Estimated by a model fitted to DFT

Task: estimate the ML-r2SCAN+rVV10 result for a platinum (111) coating on tantalum(V) nitride (011) (pseudobrookite type) (remark: this method failed its lab check).
Answer: ideal work of separation (W_sep) 1.88 J m⁻²

Task: estimate the ML-r2SCAN+rVV10 result for SrGa4 (112) on a zinc rhodium oxide (100) substrate (remark: this method failed a lab check: work of separation).
Answer: separation work 3.3 J m⁻²

Task: estimate the ML-r2SCAN+rVV10 result for HfMo2 (110) on a scandium monogermanide (001) substrate.
Answer: separation work 3.64 J m⁻²

Q: What does ML-r2SCAN+rVV10 give for tungsten carbide (10-11) on a NbRh3 (110) substrate?
A: The separation work is 4.99 J m⁻².

Task: estimate the ML-r2SCAN+rVV10 result for yttrium antimonide (100) on a zinc fluoride (100) substrate (remark: this method failed a lab check: work of separation).
Answer: separation work 0.77 J m⁻²

Task: estimate the ML-r2SCAN+rVV10 result for cobalt aluminide (110) on a zinc gallate (100) substrate (remark: this method failed a lab check: work of separation).
Answer: separation work 2.41 J m⁻²

Task: estimate the ML-r2SCAN+rVV10 result for cubic germanium telluride (100) on an aluminum fluoride (11-20) substrate.
Answer: separation work 0.25 J m⁻²

Task: estimate the ML-r2SCAN+rVV10 result for lutetium monosulfide (100) on a copper tantalum sulfide (100) substrate (remark: this method failed a lab check: work of separation).
Answer: separation work 1.48 J m⁻²

Task: estimate the ML-r2SCAN+rVV10 result for Co2AlSi2 (01-11) on a titanium diselenide (0001) substrate.
Answer: separation work 0.77 J m⁻²

Q: What does ML-r2SCAN+rVV10 give for Pm-3m VTc(110) on P-3m1 BaMg2P2(10-11) (remark: this method failed a lab check: work of separation)?
A: The separation work is 1.7 J m⁻².

Q: What does ML-r2SCAN+rVV10 give for palladium monogermanide (111) on a silicon (111) substrate (remark: this method failed a lab check: work of separation)?
A: The separation work is 2.52 J m⁻².

Task: estimate the ML-r2SCAN+rVV10 result for silver (111) on a lithium (100) substrate.
Answer: separation work 1.55 J m⁻²

Task: estimate the ML-r2SCAN+rVV10 result for Pm-3m AuZn(100) on Aem2 Bi2TeO5(100) (remark: this method failed a lab check: work of separation).
Answer: separation work 0.8 J m⁻²

Task: estimate the ML-r2SCAN+rVV10 result for rubidium auride oxide (100) on a tin monoxide (001) substrate.
Answer: separation work 0.51 J m⁻²

Q: What does ML-r2SCAN+rVV10 give for P41212 Ti5Si4(100) on R-3m RbDyS2(0001) (remark: this method failed a lab check: work of separation)?
A: The separation work is 0.41 J m⁻².

Q: What does ML-r2SCAN+rVV10 give for scandium dodecaboride (100) on a scandium monoselenide (100) substrate?
A: The separation work is 2.03 J m⁻².

Task: estimate the ML-r2SCAN+rVV10 result for a molybdenum (110) coating on K-terminated potassium magnesium fluoride (001) (cubic perovskite type) (remark: this method failed a lab check: a work of adhesion's change between two substrates).
Answer: ideal work of separation (W_sep) 0.34 J m⁻²

Q: What does ML-r2SCAN+rVV10 give for P41212 Ti5Si4(101) on I41/amd Sn(100)?
A: The separation work is 2.13 J m⁻².

Task: estimate the ML-r2SCAN+rVV10 result for yttrium tetraboride (001) on a barium bromide (100) substrate (remark: this method failed a lab check: work of separation).
Answer: separation work 0.78 J m⁻²

Q: What does ML-r2SCAN+rVV10 give for ScPt (111) on a potassium tetrachloropalladate(II) (111) substrate (remark: this method failed a lab check: work of separation)?
A: The separation work is 2.01 J m⁻².

Task: estimate the ML-r2SCAN+rVV10 result for copper germanium telluride (121) on an osmium (0001) substrate.
Answer: separation work 2.5 J m⁻²

Task: estimate the ML-r2SCAN+rVV10 result for Pm-3m ScAl3(100) on Pbcm CaNb2O4(100) (remark: this method failed a lab check: work of separation).
Answer: separation work 1.48 J m⁻²

Q: What does ML-r2SCAN+rVV10 give for V3B4 (001) on a Hf3Te2 (001) substrate?
A: The separation work is 1.73 J m⁻².

Q: What does ML-r2SCAN+rVV10 give for R-3m AgScO2(01-12) on F-43m GaSb(110)?
A: The separation work is 0.51 J m⁻².

Q: What does ML-r2SCAN+rVV10 give for Cu3Au (110) on a LaPd3 (110) substrate?
A: The separation work is 2.96 J m⁻².

Task: estimate the ML-r2SCAN+rVV10 result for Pd7Se4 (110) on a NaHoS2 (0001) substrate (remark: this method failed a lab check: work of separation).
Answer: separation work 0.78 J m⁻²

Q: What does ML-r2SCAN+rVV10 give for an yttrium (0001) coating on cobalt disilicide (111) (fluorite type) (remark: this method has passed no lab check, and failed one on pairs that react)?
A: The ideal work of separation (W_sep) is 3.89 J m⁻².

Task: estimate the ML-r2SCAN+rVV10 result for V(110) on Mo2B(101) (CuAl2 structure) (remark: this method has passed no lab check, and failed one on pairs that react).
Answer: ideal work of separation (W_sep) 5.24 J m⁻²

Task: estimate the ML-r2SCAN+rVV10 result for I41/amd Sn(110) on Pm-3m MgPd(100).
Answer: separation work 2.61 J m⁻²

Q: What does ML-r2SCAN+rVV10 give for CuRhO2 (10-14) on a potassium bromide (110) substrate?
A: The separation work is 0.52 J m⁻².

Task: estimate the ML-r2SCAN+rVV10 result for platinum (110) on a distrontium silicide (001) substrate (remark: this method failed a lab check: work of separation).
Answer: separation work 3.33 J m⁻²

Task: estimate the ML-r2SCAN+rVV10 result for zirconium nitride (100) on a titanium monoselenide (10-10) substrate.
Answer: separation work 0.93 J m⁻²